Properties predicted by machine learning for possibly hypothetical materials (not calculations)

With ML-r2SCAN meta-GGA, we obtain for HfMn on amorphous ZrO2 with 4.5 O/nm² between them (remark: a learned potential made the glass; this method failed a lab check) an effective work function of the metal on the dielectric of 3.6 eV. With ML-r2SCAN meta-GGA, we obtain for the ScW/amorphous HfSiO4 interface (remark: a learned potential made the glass; this method failed a lab check) an effective work function of the metal on the dielectric of 3.7 eV. With ML-r2SCAN meta-GGA, we obtain for crystalline Lu3IrN4 on amorphous ZrO2 (remark: a learned potential made the glass; this method failed a lab check) an effective work function of the metal on the dielectric of 3.8 eV. With ML-r2SCAN meta-GGA, we obtain for the Zn3V/amorphous Al2O3 interface (remark: a learned potential made the glass; this method failed a lab check) an effective work function of the metal on the dielectric of 3.9 eV. With ML-r2SCAN meta-GGA, we obtain for the SnLa/amorphous SiO2 interface (remark: a learned potential made the glass; this method failed a lab check) an effective work function of the metal on the dielectric of 3.2 eV. With ML-r2SCAN meta-GGA, we obtain for the W3Pt/amorphous ZrO2 interface (remark: a learned potential made the glass; this method failed a lab check) an effective work function of the metal on the dielectric of 4.2 eV. With ML-r2SCAN meta-GGA, we obtain for the Mo3Sb/amorphous Al2O3 interface (remark: a learned potential made the glass; this method failed a lab check) an effective work function of the metal on the dielectric of 4.3 eV. With ML-r2SCAN meta-GGA, we obtain for the crystalline Zr3BiC4/amorphous HfO2 interface (remark: a learned potential made the glass; this method failed a lab check) an effective work function of the metal on the dielectric of 3.9 eV. With ML-r2SCAN meta-GGA, we obtain for the crystalline HfTiC2/amorphous HfSiO4 interface (remark: a learned potential made the glass; this method failed a lab check) an effective work function of the metal on the dielectric of 4.9 eV. Calculations on the NiSc/amorphous Al2O3 interface, interfacial oxygen 2 nm⁻² with ML-r2SCAN meta-GGA (remark: a learned potential made the glass; this method failed a lab check) yield an effective work function of the metal on the dielectric of 3.5 eV. With ML-r2SCAN meta-GGA, we obtain for YRe on amorphous Al2O3 (remark: a learned potential made the glass; this method failed a lab check) an effective work function of the metal on the dielectric of 3.3 eV. Calculations on the largely disordered NiY/amorphous ZrO2 interface, interfacial oxygen 4.5 nm⁻² with ML-r2SCAN meta-GGA (remark: a learned potential made the glass; this method failed a lab check) yield an effective work function of the metal on the dielectric of 3.5 eV. Calculations on Nb3Pb on amorphous Al2O3 with 2 O/nm² between them with ML-r2SCAN meta-GGA (remark: a learned potential made the glass; this method failed a lab check) yield an effective work function of the metal on the dielectric of 4.3 eV. Calculations on the crystalline Lu3AgN4/amorphous ZrO2 interface with ML-r2SCAN meta-GGA (remark: a learned potential made the glass; this method failed a lab check) yield an effective work function of the metal on the dielectric of 4.0 eV. With ML-r2SCAN meta-GGA, we obtain for the ZrW/amorphous ZrO2 interface (remark: a learned potential made the glass; this method failed a lab check) an effective work function of the metal on the dielectric of 3.7 eV. With ML-r2SCAN meta-GGA, we obtain for the crystalline Si3W/amorphous Al2O3 interface, interfacial oxygen 2 nm⁻² (remark: a learned potential made the glass; this method failed a lab check) an effective work function of the metal on the dielectric of 4.3 eV. Calculations on the crystalline Ti/amorphous ZrO2 interface, interfacial oxygen 7 nm⁻² with ML-r2SCAN meta-GGA (remark: a learned potential made the glass; this method failed a lab check) yield an effective work function of the metal on the dielectric of 3.6 eV. With ML-r2SCAN meta-GGA, we obtain for W3Si on amorphous ZrO2 with 4.5 O/nm² between them (remark: a learned potential made the glass; this method failed a lab check) an effective work function of the metal on the dielectric of 4.3 eV. Calculations on crystalline Zr3NbC4 on amorphous SiO2 with ML-r2SCAN meta-GGA (remark: a learned potential made the glass; this method failed a lab check) yield an effective work function of the metal on the dielectric of 3.9 eV. Calculations on crystalline Ti3WN4 on amorphous HfO2 with 2 O/nm² between them with ML-r2SCAN meta-GGA (remark: a learned potential made the glass; this method failed a lab check) yield an effective work function of the metal on the dielectric of 4.3 eV. With ML-r2SCAN meta-GGA, we obtain for the AlTa/amorphous ZrO2 interface (remark: a learned potential made the glass; this method failed a lab check) an effective work function of the metal on the dielectric of 3.7 eV. Calculations on the crystalline SnHf/amorphous ZrO2 interface with ML-r2SCAN meta-GGA (remark: a learned potential made the glass; this method failed a lab check) yield an effective work function of the metal on the dielectric of 3.7 eV. With ML-r2SCAN meta-GGA, we obtain for the Os3Sr/amorphous ZrO2 interface, interfacial oxygen 7 nm⁻² (remark: a learned potential made the glass; this method failed a lab check) an effective work function of the metal on the dielectric of 3.7 eV. Calculations on the Zr3Nb/amorphous ZrO2 interface with ML-r2SCAN meta-GGA (remark: a learned potential made the glass; this method failed a lab check) yield an effective work function of the metal on the dielectric of 3.7 eV. Calculations on PdSi on amorphous SiO2 with ML-r2SCAN meta-GGA (remark: a learned potential made the glass; this method failed a lab check) yield an effective work function of the metal on the dielectric of 4.4 eV. With ML-r2SCAN meta-GGA, we obtain for the crystalline VWN2/amorphous Al2O3 interface (remark: a learned potential made the glass; this method failed a lab check) an effective work function of the metal on the dielectric of 3.8 eV. With ML-r2SCAN meta-GGA, we obtain for the LaMg/amorphous Al2O3 interface (remark: a learned potential made the glass; this method failed a lab check) an effective work function of the metal on the dielectric of 3.4 eV. With ML-r2SCAN meta-GGA, we obtain for MgZr on amorphous ZrO2 (remark: a learned potential made the glass; this method failed a lab check) an effective work function of the metal on the dielectric of 3.6 eV. With ML-r2SCAN meta-GGA, we obtain for the crystalline ZrRu/amorphous HfO2 interface, interfacial oxygen 7 nm⁻² (remark: a learned potential made the glass; this method failed a lab check) an effective work function of the metal on the dielectric of 3.9 eV. With ML-r2SCAN meta-GGA, we obtain for the Cr3Rh/amorphous HfO2 interface (remark: a learned potential made the glass; this method failed a lab check) an effective work function of the metal on the dielectric of 4.1 eV. Calculations on the crystalline Sn3Ni/amorphous HfSiO4 interface with ML-r2SCAN meta-GGA (remark: a learned potential made the glass; this method failed a lab check) yield an effective work function of the metal on the dielectric of 4.6 eV. With ML-r2SCAN meta-GGA, we obtain for the crystalline PbAgC2/amorphous Al2O3 interface (remark: a learned potential made the glass; this method failed a lab check) an effective work function of the metal on the dielectric of 4.1 eV.